a-Mg27.4Ta12.9O59.7 by ML-r²SCAN with HSE06's shift (remark: a learned potential made the glass; this method failed a lab check) → estimated Tauc gap 5.05 eV
OsOI2 bilayer by ML-r²SCAN+rVV10 (remark: this method failed a lab check) → work of separation 0.296 J/m²
TaN (Pmmn), (010) surface by ML-r²SCAN → work function 4.21 eV
Na6Sr4CuAuO12 (#4) by ML-r²SCAN → estimated band gap 1.07 eV
CuNi9O10 (P-1), (10-3) surface by ML-r²SCAN+U → surface energy 1.07 J/m2
IrCu2Zn5 (#123) by ML-r²SCAN → shear modulus 52 GPa
Sr2BeO3 (Cmce) by ML-r²SCAN+rVV10 → estimated band gap 4.47 eV
crystalline Sc on amorphous Al2O3 by ML-r²SCAN (remark: a learned potential made the glass; this method failed a lab check) → effective work function 3.35 eV
Mo3Rh3As (#227), neutral arsenic vacancy, μ_As at the As-rich limit by ML-r²SCAN → formation energy 2.86 eV
Mn (#213), dilute limit of Ti doping by ML-r²SCAN → heat of solution from its element -0.20 eV
Mo(100) contact to ML Bi2Te3 by ML-r²SCAN+rVV10 → unrelaxed work of separation 3.90 J/m²
interface of β-Ga2O3 with β-AlxIn1−xGaO3 (x = 0.5), strained to β-Al1.25In0.25Ga0.5O3 (001) by an ML model of a dielectric-dependent hybrid + spin-orbit coupling (remark: this method failed a lab check) → hole barrier from the first layer into the second -0.30 eV